Estimates, from a fitted model

For each compound: ML-estimated elastic constant C12 [GPa]; ML-estimated mean atomic volume [Å³ per atom]
AgBaF3, 45 17.26
Ho0.5Sc0.5, 33 27.9
Mn0.45Pd0.55, 74 14.94
KTlI2, 7.6 41.3
Zn0.1Au0.9, 140 16.66
TmIrB4Ge2, 110 12.09
HfZr5MoC7, 120 12.60
BaTa0.9Cd0.1O3, 100 14.10
Dy2Mn2Te7, 22 28.4
Fe0.74Nb0.26, 140 12.85
Si0.94C0.06O2, 9 12.86
Mn2.43Fe0.47Ca0.1164Sr0.0036Tl1.98Si3O12 [No. 230], 60 13.28
PbMg0.2Nb0.8O3, 72 13.63
S0.05La0.95, 22 36.4
Sn0.64In0.16Co6.32Ni0.88, 140 11.91
Li2YB2C, 42 11.72
Fe0.19Ni0.81 [Fm-3m], 150 11.12
Ti0.24V0.76, 110 14.63
Fe1.17V1.755Ca0.081Mg0.069Ga1.9Si3O12, 120 10.32
Gd0.82Tl0.18P, 41 23.6
KAg, 11 34.6
V0.3Ti0.7, 100 16.37
VGaO4 [No. 82], 23 15.68
BaKI3 [Pm-3m], 8 45.1